Estimates from a network trained on simulations

compound	theory	remark	static relative permittivity
amorphous Ta60Ti26Ge14 oxide	ML-r²SCAN	a learned potential made the glass	18.2
melt-quenched amorphous As71N19Co10 (density 2.387 g/cm³)	ML-r²SCAN	a learned potential made the glass	18.2
amorphous Hf63La27Ta10 oxide	ML-r²SCAN	a learned potential made the glass	20.9
amorphous Si42Te17Se41	ML-r²SCAN	a learned potential made the glass	7.7